Machine-learning estimates, not calculations

Crystal; Theory; Remark; Result
Pmmn RuB2(001) on Pnma Mg2SiO4(100); ML-estimated r²SCAN+rVV10; this method failed a lab check: work of separation; ideal work of separation (W_sep) 2.09 J/m2
O-terminated PtCoO₂(01−11) (delafossite structure) with a Nb(110) overlayer; ML-estimated r²SCAN+rVV10; this method has passed no lab check, and failed one on pairs that react; separation work 4.27 J/m2
TiAl-terminated Ti₃AlC(001) (antiperovskite structure) with a Ca(001) overlayer; ML-estimated r²SCAN+rVV10; this method has passed no lab check, and failed one on pairs that react; separation work 1.47 J/m2
LaN(100) [Fm-3m]/Ba₃TiS₅(001) [I4/mcm] interface; ML-estimated r²SCAN+rVV10; -; ideal work of separation (W_sep) 0.54 J/m2
AlSb(110) [F-43m]/Ca₄As₂O(001) [I4/mmm] interface; ML-estimated r²SCAN+rVV10; -; ideal work of separation (W_sep) 0.62 J/m2
Nb₃S₄(10-10) [P6₃/m]/AgTaF₆(110) [P4₂/mcm] interface; ML-estimated r²SCAN+rVV10; this method failed a lab check: work of separation; ideal work of separation (W_sep) 1.12 J/m2
NbIr(110) [P4/mmm]/Zr₃Ge(100) [P4₂/n] interface; ML-estimated r²SCAN+rVV10; -; ideal work of separation (W_sep) 4.49 J/m2
TiAlN₂(110) [P4/mmm] [rock salt (100)]/Ti₃InN(100) [Pm-3m] interface; ML-estimated r²SCAN+rVV10; -; ideal work of separation (W_sep) 4.54 J/m2
TmMg(110) [Pm-3m]/TaB₂(10-11) [P6/mmm] interface; ML-estimated r²SCAN+rVV10; -; ideal work of separation (W_sep) 2.98 J/m2
Ni(100) [Fm-3m]/Pt₂Ge₃(201) [Pnma] interface; ML-estimated r²SCAN+rVV10; -; ideal work of separation (W_sep) 3.73 J/m2
PdCu₃(110) [Pm-3m]/Ag₃Sn(100) [Pmmn] interface; ML-estimated r²SCAN+rVV10; -; ideal work of separation (W_sep) 2.63 J/m2
Ni₃Si(100) [Pm-3m]/ZrO₂(100) [P4₂/nmc] interface; ML-estimated r²SCAN+rVV10; this method failed a lab check: work of separation; ideal work of separation (W_sep) 1.82 J/m2
FeCo(110) [Pm-3m]/Pd₄S(100) [P-42₁c] interface; ML-estimated r²SCAN+rVV10; -; ideal work of separation (W_sep) 3.5 J/m2
P4/mmm NbRu(110) on Fm-3m CoO(100); ML-estimated r²SCAN+rVV10; this method failed a lab check: work of separation; ideal work of separation (W_sep) 1.89 J/m2
I4/m Nb4N5(001) on P4/mmm FeNi(001); ML-estimated r²SCAN+rVV10; -; ideal work of separation (W_sep) 3.2 J/m2
Pt₂B(0001) [P6₃/mmc]/CdSe(110) [F-43m] interface; ML-estimated r²SCAN+rVV10; this method failed a lab check: work of separation; ideal work of separation (W_sep) 1.44 J/m2